Estimated by a model fitted to DFT

| compound | method | remark | work of separation W_sep [J m⁻²] |
|---|---|---|---|
| tetragonal TiGa3(101)/rhombohedral Sb2TeSe2(0001) junction | ML-predicted r²SCAN+rVV10 | this method failed a lab check: work of separation | 0.86 |
| cubic SrS(100)/rhombohedral KErTe2(10-11) junction | ML-predicted r²SCAN+rVV10 | - | 0.32 |
| hexagonal TaS2(0001)/trigonal Co2AlSi2(0001) junction | ML-predicted r²SCAN+rVV10 | - | 0.99 |
| cubic Ir3Ge7(110)/cubic TmMg(110) junction | ML-predicted r²SCAN+rVV10 | - | 3.1 |